Estimates, from a fitted model

# ML-estimated static dielectric constant ε_s
NaPCS, 7.8
Cs2Co2SbF9, 7.5
NbSe2H, 12.2